Task: estimate the ML-r²SCAN with HSE06's shift result for amorphous 60CaO–40SiO2 (mol%) (remark: a learned potential made the glass; this method failed a lab check).
Answer: estimated E_Tauc 5.93 eV

Q: What does ML-r2SCAN meta-GGA give for the (100) surface of Y12Ge5S28 (P1)?
A: The specific surface energy is 0.63 J m-2.

Task: estimate the ML-r2SCAN meta-GGA result for Ag3Sb on Si(111), with segregated Er.
Answer: specific interface energy γi 0.15 J m-2

Task: estimate the ML-r2SCAN meta-GGA result for TiP3N6 (P2_1/c).
Answer: static k value 12.8

Q: What does ML-r²SCAN+D3 give for amorphous Sb40As14Sn9Se37 (remark: a learned potential made the glass)?
A: The estimated Eg excluding tail states is 1.16 eV.

Task: estimate the ML-r2SCAN meta-GGA result for BaNi2Si (barium nickel silicide) (Pmmn).
Answer: estimated bandgap 0.00 eV

Task: estimate the ML-r²SCAN+rVV10 result for a film of BaSe (100) on CsGeI3 (11-20) (remark: this method failed a lab check).
Answer: ideal work of separation (W_sep) 0.22 J m-2

Q: What does ML-r2SCAN meta-GGA give for LaPd2Ga intermetallic (Pna2_1)?
A: The free-carrier plasma frequency is 2.48 eV.

Task: estimate the ML-r²SCAN+rVV10 result for NpO2I (P2_1/m).
Answer: electron effective mass m* 9.3 m0

Task: estimate the ML-r²SCAN+rVV10 result for ZnSnBi2 (I-42d).
Answer: heat of formation 0.09 eV atom⁻¹

Task: estimate the ML-r²SCAN+rVV10 result for LiHg6Os7O24 (P-1).
Answer: shear modulus 67 GPa

Task: estimate the ML-HSE06 + spin-orbit coupling result for the junction between Ge and Si1−xGex (x = 0.59375) on a (001) Si0.75Ge0.25 substrate (remark: this method failed a lab check).
Answer: valence-band edge of Ge above that of Si0.40625Ge0.59375 0.44 eV

Q: What does ML-r2SCAN meta-GGA give for the (001) surface of Sr4RhPd intermetallic (C2/c)?
A: The specific surface energy is 0.49 J m-2.

Task: estimate the ML-r2SCAN meta-GGA result for Ca8Sn2Ge (C2/m).
Answer: room-temperature resistivity 86 μΩ-cm

Task: estimate the ML-HSE06 hybrid DFT result for MnSnSb2O8 (Cmmm).
Answer: estimated bandgap 0.79 eV

Q: What does ML-r²SCAN+rVV10 give for LaIn3I6 (lanthanum indium iodide) (P2_1/c)?
A: The electron effective mass m* is 2.75 m0.

Q: What does ML-r²SCAN+rVV10 give for amorphous Si33Ge50S17 (remark: a learned potential made the glass)?
A: The Young modulus is 82 GPa.

Task: estimate the ML-RPBE result for the (101) surface of Mn5Al2Si3 (manganese aluminum silicide) (P4mm).
Answer: N adsorption energy (RPBE) -0.67 eV

Task: estimate the ML-r2SCAN meta-GGA result for CaCdBe2F8 (calcium cadmium beryllium fluoride) (I-4).
Answer: heat of formation -3.46 eV atom⁻¹

Q: What does ML-r2SCAN meta-GGA give for MgSc2SiO6 (C2)?
A: The electron effective mass m* is 2.37 m0.

Task: estimate the ML-r2SCAN meta-GGA result for calcium zirconate (P2_1/c).
Answer: optical permittivity ε_opt 4.13

Task: estimate the ML-r²SCAN+D3 result for amorphous As10Si10Se54Te26 (remark: a learned potential made the glass).
Answer: formation energy -0.07 eV atom⁻¹

Task: estimate the ML-r2SCAN meta-GGA result for the (21-30) surface of Sc2RuIn3 intermetallic (P6_3/mmc).
Answer: E_vac − EF 3.86 eV

Q: What does ML-r²SCAN+rVV10 with HSE06 band edges give for Fm-3m RbI(100) on I4/mmm Ca4As2O(001)?
A: The valence-band edge of RbI above that of Ca4As2O is -2.48 eV.

Q: What does ML-r²SCAN+rVV10 give for Mg3Al6Ge3As8P4 (P4)?
A: The average lattice thermal conductivity κL at room temperature without isotope scattering (Boltzmann transport equation, r2SCAN) is 18.2 W/m-K.

Task: estimate the ML-r²SCAN+rVV10 result for amorphous Zr0.82La0.09P0.09O1.769N0.154 (remark: a learned potential made the glass).
Answer: formation energy -3.41 eV atom⁻¹

Q: What does ML-r2SCAN meta-GGA give for Ba3Al2Si2Sn3Pt2 (P-62m)?
A: The bulk elastic modulus is 60 GPa.

Task: estimate the ML-r²SCAN+rVV10 with HSE06 band edges result for Sr (111) on Ga2O3 (010) (β-gallia structure).
Answer: Schottky barrier Φn 0.38 eV

Q: What does ML-r²SCAN+rVV10 give for the (010) surface of RbBiNb2O7 (rubidium bismuth niobium oxide) (Imma)?
A: The ionization energy is 4.89 eV.

Task: estimate the ML-r2SCAN meta-GGA result for ScRu3Al2 intermetallic (P-3m1).
Answer: shear modulus 92 GPa

Q: What does ML-r2SCAN meta-GGA give for WGa/ZrO2 (remark: a learned potential made the glass)?
A: The work per unit area to separate the interface without relaxation is 0.96 J m-2.

Task: estimate the ML-r2SCAN meta-GGA result for the (10-10) surface of Hf3Nb4C8 (P63/mmc).
Answer: specific surface energy 2.35 J m-2